Properties predicted by machine learning for materials that may not exist (not simulated directly):

non-crystalline In–Ga–Sn–O (21.6 at.% In, 10 at.% Ga, 6.9 at.% Sn and 61.4 at.% O) was studied in ML-DFT (r2SCAN) (remark: a learned potential made the glass), where its static dielectric constant equals 14.9.

Within ML-RPBE, a (112)-oriented surface of Nb2CuAu3Al2 (space group P-4m2) is found to have an adsorption energy of H by RPBE of -0.42 eV.

Sc6Ni18Si11 (space group Immm) was studied in ML-r²SCAN, quasi-harmonic to first order, where its mean linear thermal expansion at 300 K by r2SCAN equals 10.4 10⁻⁶/K.

OsPt7BeSn3 (space group Pmm2) was studied in ML-DFT (r2SCAN), where its estimated band gap equals 0.00 eV.

CaV11Si (space group C2/m) was studied in ML-DFT (r2SCAN), where its plasma frequency equals 2.25 eV.

Within ML-r²SCAN+rVV10, the Ca2N/antimonene monolayer contact is found to have a unrelaxed work of separation of 1.77 J/m².

Within ML-DFT (r2SCAN), Sc8Ti10N21 (space group Cm) is found to have a bulk modulus of 218 GPa.

Within ML-DFT (r2SCAN), P in Ir at 700 K is found to have a free energy of segregation to grain boundaries of -1.77 eV.

Within ML-DFT (r2SCAN), CaZrAlC20 (space group R-3m) is found to have a phonon-limited resistivity at 300 K of 12.8 μΩ cm.

Ni4GaSi7 (space group I-42m) was studied in ML-DFT (r2SCAN), where its formation energy equals -0.32 eV/atom.

Within ML-r²SCAN, quasi-harmonic to first order, BaHf6Ge6Sb2C5 (space group P-4m2) is found to have a mean linear thermal expansion at 300 K by r2SCAN of 8.4 10⁻⁶/K.

Within ML-DFT (r2SCAN), non-crystalline B–Ta–La–O (15.9 at.% B, 15.5 at.% Ta, 2.4 at.% La and 66.2 at.% O) (remark: a learned potential made the glass) is found to have a static dielectric constant of 11.7.